IrPtGe2 in Pmn2_1; ML-r2SCAN meta-GGA; interband ε2 (5 eV): 12.8
HfPdP2 in P-3m1; ML-r2SCAN meta-GGA; interband ε2 (5 eV): 9.8